Task: estimate the ML-DFT-r2SCAN result for the ZrO₂/Hf₃W interface (remark: a learned potential made the glass).
Answer: unrelaxed work of separation 4.3 J m-2

Q: What does ML-r2SCAN+rVV10 give for bilayer TaTe2 (remark: this method failed a lab check)?
A: The W_sep is 0.41 J m-2.

Task: estimate the ML-DFT-r2SCAN result for a dilute Mo solute in Ir (space group P6₃/mmc, hexagonal).
Answer: solution energy relative to the elemental solute -1.3 eV

Task: estimate the ML-r2SCAN+rVV10 result for the (011̄8) surface of AlScMgO₄ (space group R3m, rhombohedral) (from the bulk band edges).
Answer: ionization potential (IP) 6.2 eV